Estimates, from a fitted model

For each compound: ML-estimated lattice constant [Å]; ML-estimated T_m [K]
Lu2Si3Pd (P63/mmc) 5.682 1806
RbMn<sub>0.94</sub>Ir<sub>0.06</sub>P (P4/nmm) 4.362 1238
NdPdCo4 (F-43m) 6.40 1528
In2Zr3N (P4132) 5.707 1868
H<sub>6</sub>KNb (P-4c2) 6.80 705
Cl<sub>4</sub>RbTl (I4<sub>1</sub>/a) 7.60 574
Ag<sub>2</sub>GaTb (Fm-3m) 6.82 1298
Ir<sub>0.73</sub>P<sub>0.27</sub> (Fm-3m) 6.55 1885
Au<sub>2</sub>MgSc (Fm-3m) 6.236 1639
Sc<sub>0.75</sub>Zr<sub>2.25</sub>As<sub>2</sub> (P4/m) 8.54 2217
MgSi<sub>2</sub>Tm<sub>2</sub> (P4/mbm) 7.24 1920
AsCoK (P4/nmm) 4.122 1103
Al<sub>4</sub>GeS<sub>4</sub> (Pa-3) 8.35 1395
Cu3H9C18Te3N9O16 (R-3) 12.12 535
Cd<sub>2</sub>Ge (Fm-3m) 6.89 719
As<sub>2</sub>BeZn (I-42d) 6.274 1244
Mo<sub>3</sub>SiW<sub>3</sub> (P6<sub>3</sub>/m) 8.29 2516
Ga<sub>3</sub>KTe<sub>5</sub> (R32) 9.40 935
LaSbTe2O (P4/nmm) 4.248 1254
Al<sub>4</sub>LiScSe<sub>8</sub> (F-43m) 9.86 1321
AgAs<sub>2</sub>CdNd (P-3m1) 4.388 1354
Bi<sub>5</sub>Ce<sub>3</sub>Ti (P6<sub>3</sub>/mcm) 10.07 1445
Ba<sub>2</sub>Br<sub>11</sub>Cr<sub>2</sub>K (I4/mmm) 8.77 863
Sn<sub>3</sub>Te<sub>3</sub>Ti<sub>2</sub> (R3) 7.08 1194